According to ML-DFT-r2SCAN, FeNi6Ga (P4/mmm, no. 123) has an interband part of Im ε(ω) at a photon energy of 3 eV of 11.6.
According to ML-r2SCAN shifted to the HSE06 gap, RhCuF4 (I4/mcm, no. 140) has an index of refraction at 589 nm of 2.79.